Surrogate-model predictions

Task: estimate the ML-HSE06 result for Ba on Ti's site next to Na on Ti's site in anatase TiO2.
Answer: complex binding energy for total charge 0 1.19 eV

Q: What does surrogate HSE06 give for a single Be atom replacing Hf paired with substitutional Mn on the Hf site at nearest-neighbour distance in monoclinic HfO2 in P21/c?
A: The binding energy for Be_Hf(0) + Mn_Hf(0) → Be_Hf–Mn_Hf(0) is 0.98 eV.

Q: What does ML-HSE06 give for F on the O site beside a Cd atom occupying a Be site in α-BeO?
A: The binding energy at E_F = the conduction band's bottom is 0.98 eV.

Q: What does ML-estimated HSE06 give for the Bi_Ge substitutional defect and the Se-on-Ge substitution on neighbouring sites in diamond-cubic Ge in Fd-3m?
A: The binding energy (positive if they attract) (between neutral defects) is 0.63 eV.

Task: estimate the ML-estimated HSE06 result for a complex of Sc in place of one In atom and substitutional Sn on the Ga sublattice in InGaZnO4 in P2/m (an ordered alloy).
Answer: complex binding energy with E_F at the valence band's top 0.02 eV

Q: What does ML-predicted HSE06 give for Li at a Mo site next to interstitial S in bulk 2H-MoS2?
A: The binding energy at E_F = the conduction band's bottom is 1.17 eV.

Task: estimate the ML-estimated HSE06 result for C substituting for O next to a Li atom occupying an In site in bixbyite In2O3.
Answer: binding energy, neutral complex from neutral partners 6.42 eV

Q: What does estimated HSE06 give for interstitial Na beside As substituting for Si in low quartz (SiO2)?
A: The binding energy (positive if they attract) (As_Si(-1) + Na_i(-1) → As_Si–Na_i(-2)) is 0.82 eV.

Task: estimate the estimated HSE06 result for the K_Sn-Co_i complex in rutile SnO2.
Answer: E_B (neutral) 5.83 eV

Task: estimate the estimated HSE06 result for the Be_Si-Si_Hf pair in hafnon, HfSiO4.
Answer: binding energy evaluated at the valence band's top 0.67 eV

Q: What does ML-predicted HSE06 give for a C atom occupying an O site next to Mo in place of one Ga atom in beta-Ga2O3 in C2/m?
A: The binding energy (positive if they attract) (Fermi level at the host's own trapped hole's level) is -3.16 eV.

Task: estimate the estimated HSE06 result for the 1NN complex of substitutional Sc on the Al site with a single Cu interstitial in α-Al2O3 in R-3c.
Answer: binding energy associated with Sc_Al(0) + Cu_i(+3) → Sc_Al–Cu_i(+3) 0.29 eV

Task: estimate the ML-predicted HSE06 result for a complex of an Al atom occupying an In site and a Cr atom at an interstitial site in zinc-blende InP in F-43m.
Answer: energy gain upon Al_In(0) + Cr_i(+2) → Al_In–Cr_i(+2) 0.11 eV

Q: What does estimated HSE06 give for Na on B's site next to Sc on B's site in cubic BAs?
A: The neutral-state association energy is 0.57 eV.

Q: What does ML-estimated HSE06 give for Ca at a Zr site paired with interstitial Mn in monoclinic ZrO2?
A: The binding energy (positive if they attract) (Ca_Zr(-2) + Mn_i(+1) → Ca_Zr–Mn_i(-1)) is 0.82 eV.

Task: estimate the estimated HSE06 result for an Al_Ca substitution paired with an yttrium atom occupying a calcium site in fluorite CaF2.
Answer: binding energy for all-neutral constituents 1.16 eV